| Formula | Symmetry | System | Functional | Result |
|---|---|---|---|---|
| CaRhBN | P4/nmm | - | ML-r2SCAN meta-GGA | volume per atom 12.8 A^3/atom |
| La2Y2Si2C | I4/mmm | - | ML-r2SCAN meta-GGA | second-order elastic constant C11 158 GPa |
| Y2Zr2O5S2 | I4/mmm | - | ML-r2SCAN meta-GGA | integrated molar absorption coefficient of the strongest IR band 3700 km/mol |
| Cu2RhGa | P4/mmm | - | ML-r2SCAN meta-GGA | Fermi-level density of states g(E_F) in the presence of SOC 0.235 per eV per atom |
| Mg3AlCd3Ga | R3m | - | ML-r2SCAN meta-GGA | B/G ratio 2.75 |
| BaCu(SO4)2 | C2/m | - | ML-r2SCAN meta-GGA | B/G ratio 2.03 |
| TiMn4ZnPd4Rh2 | P-1 | - | ML-r2SCAN meta-GGA | second-order elastic constant C66 83.1 GPa |
| Rb3Ba5As2W2O18 | P-3m1 | - | ML-r2SCAN meta-GGA | electron DOS mass m_de 5.6 m_0 |
| MgHfCu2 | Fm-3m | - | ML-r2SCAN meta-GGA | Re(ε) at 633 nm -3.9 |
| CsKPtO2 | Imm2 | - | ML-r2SCAN+rVV10 | electron mass parallel to the c-axis 6.0 m_0 |
| CuScZn4 | F-43m | - | ML-r2SCAN meta-GGA | interband ε_2 at 5 eV 8.7 |
| PtTe2O5 | C2/c | at 300 K | ML-r2SCAN+rVV10 | thermal diffusivity α (lattice only) 1.18 mm²/s |